Crystal	Space group	Method	ε<sub>∞</sub>
magnesium beryllium nitride MgBe<sub>2</sub>N<sub>2</sub>	P-3m1	ML-r²SCAN	4.32